Neither calculated nor measured, every value below is a machine-learned model's estimate of what the named method would find. Some random noise has been added.

The table lists the surrogate HSE06 complex binding energy (positive if bound) for neutral defects for a complex of interstitial titanium and interstitial vanadium in GaAs as about 1.42 eV.
Turning to Cr on N's site next to Se on O's site in Si2N2O (Cmc21), the surrogate HSE06 binding energy (neutral pair from neutral constituents, energy released on pairing) amounts to 0.7 eV.
Surrogate HSE06 puts the binding energy (> 0 is attractive) for neutral pair from neutral constituents for a bismuth–antimony defect pair (Bi_S–Sb_Zn) in zinc-blende ZnS at 3.64 eV.
For the Ti_Sc–Li_i complex in cubic Sc2O3, the complex binding energy (neutral pair from neutral constituents, positive if bound) at the surrogate HSE06 level of theory is about 0.5 eV.
